Estimated by a model fitted to DFT

At the surrogate HSE06 level, the La_Zr-V_Zr pair in monoclinic ZrO2 shows a binding energy (positive if they attract) (Fermi level at mid-gap) of -0.16 eV.
According to ML-HSE06, the As_O-Hf_Al complex in alpha-Al2O3 has a charge-conserving binding energy for As_O(-1) + Hf_Al(-1) → As_O–Hf_Al(-2) of 0.68 eV.
At the ML-HSE06 level, Ta on Hf's site next to Ti on Hf's site in m-HfO2 shows a binding energy for E_F pinned at mid-gap of 0.08 eV.
At the ML-predicted HSE06 level, an extra, interstitial Mn atom beside substitutional Ge on the Si sublattice in diamond cubic Si in Fd-3m shows a binding energy (positive if they attract) (Ge_Si(0) + Mn_i(+1) → Ge_Si–Mn_i(+1)) of 0.05 eV.
According to ML-HSE06, an extra, interstitial Mn atom beside a Ga atom occupying a Zr site in HfZrO4 in Pc (an ordered alloy) has a binding energy (attraction positive) for Ga_Zr(-1) + Mn_i(+3) → Ga_Zr–Mn_i(+2) of 1.47 eV.
According to estimated HSE06, P at an O site paired with a Ti atom occupying a La site in hexagonal La2O3 has a binding energy associated with P_O(+7) + Ti_La(+1) → P_O–Ti_La(+8) of 0.54 eV.
According to ML-estimated HSE06, a complex of N in place of one O atom and a F atom at an interstitial site in beta-Ga2O3 in C2/m has a complex binding energy, N_O(+1) + F_i(-1) → N_O–F_i(0) of 1.11 eV.
According to ML-HSE06, a fluorine interstitial paired with a F_i interstitial in 3C-SiC has a binding energy (positive if they attract) (between neutral defects) of 3.39 eV.